Output of a DFT surrogate for real and hypothetical materials (not first-principles results).

Sr6Mg5AlAgPt3 [P4]
functional: ML-DFT-r2SCAN
electron-phonon resistivity at 300 K: 36 uOhm cm

VRu3BeB7 [P6_3mc]
functional: ML-DFT-r2SCAN
electron-phonon resistivity at 300 K: 16 uOhm cm

Rh17Ge22 [I-42d]
functional: ML-PBEsol+SOC
electron-phonon resistivity at 300 K: 103 uOhm cm

Y8Mg3Zn8Si9 [C2/m]
functional: ML-DFT-PBEsol
electron-phonon resistivity at 300 K: 49 uOhm cm